# Learned estimates of DFT results

We ran ML-r²SCAN on Ti2FeRuSb2 (space group Pm, monoclinic) and found that its estimated ∂Eg/∂(ln V) is 0.22 eV. When Pr4Be4S11 (space group P3m1, trigonal) is calculated with ML-r²SCAN (remark: 4f levels left out), the estimated ∂Eg/∂(ln V) is 1.88 eV. When Sr3Al6ZnGe13N26 (space group Fdd2, orthorhombic) is calculated with ML-r²SCAN, the estimated ∂Eg/∂(ln V) is -6.25 eV. When Ge10H11N3O (space group Cc, monoclinic) is calculated with ML-r2SCAN+rVV10, the estimated ∂Eg/∂(ln V) is 1.30 eV. When Ba2MnAs2 (space group Cmc21) is calculated with ML-r²SCAN, the estimated ∂Eg/∂(ln V) is 1.02 eV. We ran ML-r²SCAN on FrMoO2F3 (space group Imma, orthorhombic) and found that its estimated ∂Eg/∂(ln V) is -0.02 eV. When CdScInTe3 (space group P2/m, monoclinic) is calculated with ML-r2SCAN+rVV10, the estimated ∂Eg/∂(ln V) is 3.78 eV. When SbPO (space group P1, triclinic) is calculated with ML-r2SCAN+rVV10, the estimated ∂Eg/∂(ln V) is 3.15 eV. We ran ML-r2SCAN+rVV10 on Nb12In3Ag4Hg2Cl43 (space group P-1, triclinic) and found that its estimated ∂Eg/∂(ln V) is 0.52 eV. When C6H8N4O4 (space group Cc, monoclinic) is calculated with ML-r2SCAN+rVV10, the estimated ∂Eg/∂(ln V) is 1.31 eV. When Y15NbO12F24 (space group Cmce, orthorhombic) is calculated with ML-r²SCAN, the estimated ∂Eg/∂(ln V) is 0.03 eV. When K3SnS3 (space group P21/c, monoclinic) is calculated with ML-r2SCAN+rVV10, the estimated ∂Eg/∂(ln V) is -1.67 eV.